# Learned estimates of DFT results for possibly hypothetical materials

Calculations on ordered Ba0.25Ca0.75O in #166 with ML-r2SCAN, quasi-harmonic to first order yield an average linear CTE at 300 K (r2SCAN) of 13.7 ppm/K.

With ML-r2SCAN, we obtain for Y2Si3PdPt2Rh2 in Imm2 an enthalpy of formation of -1.12 eV per atom.